The (110) face of Pb2Pa2O7 (Fd-3m) was studied in ML-r²SCAN+rVV10, where its ionization potential equals 5.0 eV.
Within ML-r²SCAN+rVV10, the (132) face of Sr3ZnGa4As4Te4 (P222_1) is found to have an ionization potential of 4.7 eV.
The (0001) face of Na3GdP2 (P-3m1) was studied in ML-r²SCAN, where its ionization potential equals 2.3 eV.
Within ML-r²SCAN+rVV10, the (001) face of Sn4PTe2Cl (C2) is found to have an ionization potential of 4.4 eV.
Within ML-r²SCAN, the (001) face of Cs4TaNb3O8F8 (P2/c) is found to have an ionization potential of 4.6 eV.
Within ML-r²SCAN, the (10-10) face of CsAlSiO4 (P31c) is found to have an ionization potential of 4.8 eV.
The (10-1) surface of Rb3ScSe3 (P21/m) was studied in ML-r²SCAN+rVV10, where its ionization potential equals 3.8 eV.
Within ML-r²SCAN+rVV10, the (103) face of NbInO4 (I4_1/amd) is found to have an ionization potential of 7.5 eV.
Within ML-r²SCAN, the (111) face of Mg6B6Pd6Ru4O29 (Pmma) is found to have an ionization potential of 5.0 eV.
The (001) surface of PbAcO2Cl (I4mm) was studied in ML-r²SCAN, where its ionization potential equals 6.2 eV.
The (11-1) face of ZnHfTa2O8 (C2/c) was studied in ML-r²SCAN+rVV10, where its ionization potential equals 7.5 eV.
The (1-10) face of MgPdAl2O6 (P-1) was studied in ML-r²SCAN, where its ionization potential equals 6.6 eV.
The (001) face of Ca3Nb2F14 (C2/m) was studied in ML-r²SCAN, where its ionization potential equals 4.4 eV.
The (20-1) face of Rb2Sn2O3 (C2/m) was studied in ML-r²SCAN, where its ionization potential equals 3.3 eV.
Within ML-r²SCAN+rVV10, the (0001) face of CsAcO2 (R-3m) is found to have an ionization potential of 1.8 eV.
Within ML-r²SCAN, the (11-3) surface of Cu5Sc3In2O10 (C2/m) is found to have an ionization potential of 4.9 eV.
The (120) face of Hf3TlCuAgAuS8 (Aem2) was studied in ML-r²SCAN, where its ionization potential equals 5.3 eV.
Within ML-r²SCAN+rVV10, the (111) surface of ZnIr2S4 (Fd-3m) is found to have an ionization potential of 4.7 eV.
The (100) face of CuNiO2 (C2/m) was studied in ML-r²SCAN+U+rVV10, where its ionization potential equals 5.4 eV.
Within ML-r²SCAN+U, the (10-14) face of CaMn3(CO3)4 (R32) is found to have an ionization potential of 5.6 eV.
The (112) surface of CsBaCaH3S (I4mm) was studied in ML-r²SCAN, where its ionization potential equals 4.0 eV.
The (02-21) face of Li2CdGeS4 (R-3c) was studied in ML-r²SCAN, where its ionization potential equals 5.9 eV.
Within ML-r²SCAN, the (102) face of ZnB2SnAs4 (I-42m) is found to have an ionization potential of 5.0 eV.
Within ML-r²SCAN, the (010) face of MgSiP2 (magnesium silicon diphosphide) (Pmc2_1) is found to have an ionization potential of 4.9 eV.
Within ML-r²SCAN+U+rVV10, the (2-1-13) surface of Ga3MoO6 (R-3) is found to have an ionization potential of 5.4 eV.
Within ML-r²SCAN, the (311) face of KLuMo2O8 (potassium lutetium double molybdate) (Pbcn) is found to have an ionization potential of 7.5 eV.
Within ML-r²SCAN+rVV10, the (101) surface of Na3KTiSe4 (Pnma) is found to have an ionization potential of 4.4 eV.
The (11-20) face of BeInPSe (R3m) was studied in ML-r²SCAN, where its ionization potential equals 5.6 eV.
The (101) face of CuAgAs2O4 (C2/c) was studied in ML-r²SCAN, where its ionization potential equals 5.0 eV.
Within ML-r²SCAN+rVV10, the (110) face of Re3HSe4 (C2/m) is found to have an ionization potential of 5.5 eV.
The (001) face of GdZrO2N (Pnma) was studied in ML-r²SCAN, where its ionization potential equals 4.9 eV.
Within ML-r²SCAN, the (010) face of Ge2NbO6 (Pc) is found to have an ionization potential of 5.9 eV.